Machine-learning estimates, not calculations

Task: estimate the ML-predicted HSE06 hybrid DFT result for a pair made of a missing As atom and Cl substituting for As in cubic GaAs.
Answer: binding energy of the complex for (Cl_{As}-V_{As})⁻¹ formed from Cl_{As}⁰ + V_{As}⁻¹ (isolated defects minus complex) 0.75 eV

Q: What does ML-predicted HSE06 hybrid DFT give for a pair made of Sn substituting for Si and P substituting for Ge in zincblende SiGe (long-range-ordered alloy)?
A: The binding energy of the complex for Fermi energy at mid-gap (isolated defects minus complex) is 0.19 eV.

Task: estimate the estimated r2SCAN meta-GGA result for Ga interstitial migration in zincblende AlAs (F-43m, #216) (charge state +3).
Answer: migration barrier 1.16 eV

Q: What does estimated HSE06 hybrid DFT give for a pair made of a Ga self-interstitial and Hf substituting for Ga in wurtzite GaN (P63mc, #186)?
A: The binding energy of the complex for Fermi energy at the conduction band edge (isolated defects minus complex) is 0.65 eV.

Q: What does estimated HSE06 hybrid DFT give for Ag on B's site next to interstitial Cr in h-BN (P63/mmc)?
A: The binding energy of the complex for neutral pair from neutral constituents (isolated defects minus complex) is 6 eV.

Task: estimate the ML-predicted HSE06 hybrid DFT result for a pair made of a Na interstitial defect and Ba on a lattice site in cubic diamond (C).
Answer: binding energy of the complex for (Ba_{C}-Na_{i})⁻¹ formed from Ba_{C}⁻² + Na_{i}⁺¹ (isolated defects minus complex) 3.45 eV

Q: What does surrogate HSE06 hybrid DFT give for a pair made of Sr substituting for Al and an Al-on-O antisite in alpha-Al2O3?
A: The binding energy of the complex for Fermi energy at the valence band edge (isolated defects minus complex) is 2.73 eV.

Task: estimate the surrogate HSE06 hybrid DFT result for a pair made of a H interstitial defect and As substituting for Ga in InGaZnO4 (P2/m, #10) (long-range-ordered alloy).
Answer: binding energy of the complex for (As_{Ga}-H_{i})⁺³ formed from As_{Ga}⁺² + H_{i}⁺¹ (isolated defects minus complex) -0.61 eV

Task: estimate the estimated HSE06 hybrid DFT result for a pair made of a K interstitial defect and a H interstitial defect in Ge-I (remark: shallow levels aren't counted).
Answer: E(+2/0) - E_VBM 0.04 eV

Task: estimate the ML-HSE06 hybrid DFT result for a pair made of Cu substituting for Zr and Ca substituting for Zr in monoclinic ZrO2 (P21/c, #14) (remark: shallow levels aren't counted).
Answer: E(-1/-3) - E_VBM 1.73 eV

Task: estimate the ML-predicted HSE06 hybrid DFT result for a pair made of a Mn interstitial defect and Mg substituting for Zn in B4 ZnO.
Answer: binding energy of the complex for neutral pair from neutral constituents (isolated defects minus complex) 0.04 eV

Q: What does estimated HSE06 hybrid DFT give for As on Si's site next to P on C's site in 3C-SiC (F-43m)?
A: The binding energy of the complex for Fermi energy at the conduction band edge (isolated defects minus complex) is 0 eV.

Q: What does ML-predicted HSE06 hybrid DFT give for Ta interstitial migration in zircon-type ZrSiO4 (I41/amd, #141) (charge state +2)?
A: The migration barrier is 0.53 eV.

Q: What does surrogate HSE06 hybrid DFT give for a pair made of a Cl interstitial defect and a missing O atom in wurtzite BeO (P63mc, #186) (remark: shallow levels aren't counted)?
A: The E(-1/-3) - E_VBM is 8.39 eV.

Q: What does ML-estimated HSE06 hybrid DFT give for a pair made of Nb substituting for Hf and Nb substituting for Hf in m-HfO2 (remark: shallow levels aren't counted)?
A: The E(+2/+1) - E_VBM is 3.51 eV.

Task: estimate the ML-predicted r2SCAN meta-GGA result for O interstitial migration in fcc Al (Fm-3m, #225).
Answer: migration barrier 0.88 eV

Task: estimate the surrogate HSE06 hybrid DFT result for a pair made of Hf substituting for Al and Fe substituting for Al in wurtzite AlN.
Answer: binding energy of the complex for neutral pair from neutral constituents (isolated defects minus complex) 2.41 eV

Task: estimate the ML-predicted r2SCAN meta-GGA result for vacancy-assisted diffusion of substitutional Br on Te sites in zincblende CdTe (F-43m, #216) (charge state +3).
Answer: migration barrier 1.13 eV

Task: estimate the estimated HSE06 hybrid DFT result for a pair made of a missing Ge atom and a missing Ge atom in rutile GeO2.
Answer: binding energy of the complex for neutral pair from neutral constituents (isolated defects minus complex) 1.62 eV

Q: What does ML-estimated HSE06 hybrid DFT give for a pair made of a Cr interstitial defect and Sc substituting for Mg in MgO (Fm-3m, #225)?
A: The binding energy of the complex for (Sc_{Mg}-Cr_{i})⁺³ formed from Sc_{Mg}⁺¹ + Cr_{i}⁺² (isolated defects minus complex) is -0.9 eV.

Q: What does ML-estimated HSE06 hybrid DFT give for Ag on Si's site next to a vacancy of N in β-Si3N4 (P63/m)?
A: The binding energy of the complex for neutral pair from neutral constituents (isolated defects minus complex) is 5.63 eV.

Q: What does ML-HSE06 hybrid DFT give for a pair made of a C interstitial defect and Si substituting for In in zincblende InP (F-43m, #216)?
A: The binding energy of the complex for (Si_{In}-C_{i})⁺¹ formed from Si_{In}⁺¹ + C_{i}⁰ (isolated defects minus complex) is 0.76 eV.

Q: What does ML-HSE06 hybrid DFT give for a pair made of a F interstitial defect and a missing O atom in β-Ga2O3 (C2/m, #12)?
A: The binding energy of the complex for (V_{O}-F_{i})⁻¹ formed from V_{O}⁰ + F_{i}⁻¹ (isolated defects minus complex) is 0.73 eV.

Task: estimate the surrogate HSE06 hybrid DFT result for a pair made of Sr substituting for Hf and Se substituting for O in HfZrO4 (Pc, #7) (long-range-ordered alloy).
Answer: binding energy of the complex for Fermi energy at mid-gap (isolated defects minus complex) 0.3 eV

Task: estimate the ML-estimated HSE06 hybrid DFT result for a pair made of a Li interstitial defect and a C interstitial defect in Si-I.
Answer: binding energy of the complex for (C_{i}-Li_{i})⁻¹ formed from C_{i}⁻¹ + Li_{i}⁺¹ + e⁻ (isolated defects minus complex) 1.3 eV

Task: estimate the ML-predicted r2SCAN meta-GGA result for vacancy-assisted diffusion of substitutional W on Si sites in fluorite-type CoSi2 (Fm-3m, #225).
Answer: migration barrier 2.35 eV

Task: estimate the estimated HSE06 hybrid DFT result for a pair made of Sc substituting for Zn and Nb substituting for Zn in zincblende ZnS.
Answer: binding energy of the complex for (Nb_{Zn}-Sc_{Zn})⁺² formed from Nb_{Zn}⁺¹ + Sc_{Zn}⁺¹ (isolated defects minus complex) -0.26 eV